Within ML-r²SCAN, intermetallic Ba$_{5}$Sr$_{2}$Ca$_{4}$ (space group C2/m) is found to have a DOS(E$_{F}$) of 0.90 per eV per atom.
Within ML-r²SCAN, intermetallic Rh$_{5}$ZrIn$_{6}$ (space group Cm) is found to have a DOS(E$_{F}$) of 0.417 per eV per atom.
Ba$_{2}$AgAs$_{3}$ (barium silver arsenide) (space group Fmmm) was studied in ML-r2SCAN+rVV10, where its DOS(E$_{F}$) equals 0.303 per eV per atom.
intermetallic ScPt$_{8}$In$_{2}$ (space group Immm) was studied in ML-r²SCAN, where its DOS(E$_{F}$) equals 0.542 per eV per atom.
MgZr$_{3}$N$_{2}$ (magnesium zirconium nitride) (space group P6$_{3}$/mmc) was studied in ML-r²SCAN, where its DOS(E$_{F}$) equals 0.461 per eV per atom.
Within ML-r²SCAN, intermetallic Ca$_{6}$IrIn (space group C2/m) is found to have a DOS(E$_{F}$) of 0.654 per eV per atom.
Zr$_{2}$Mn$_{3}$CrNi$_{3}$Te$_{3}$ (space group R$\bar{3}$) was studied in ML-r²SCAN, where its DOS(E$_{F}$) equals 0.333 per eV per atom.
Within ML-r²SCAN, intermetallic Mn$_{4}$Al$_{3}$Bi (space group P4/nmm) is found to have a DOS(E$_{F}$) of 0.494 per eV per atom.
La3Ta3CoNi2Ge6 (space group C2/m) was studied in ML-r²SCAN, where its DOS(E$_{F}$) equals 0.464 per eV per atom.
SrCa24Sc7In32 (space group P4/mmm) was studied in ML-r²SCAN, where its DOS(E$_{F}$) equals 0.388 per eV per atom.
Ba$_{2}$PtCu$_{3}$Sb$_{4}$ (barium platinum copper antimonide) (space group P$\bar{4}$m2) was studied in ML-r²SCAN, where its DOS(E$_{F}$) equals 0.395 per eV per atom.
Within ML-r²SCAN, intermetallic Sc$_{3}$TiCo$_{2}$ (space group Fd$\bar{3}$m) is found to have a DOS(E$_{F}$) of 0.82 per eV per atom.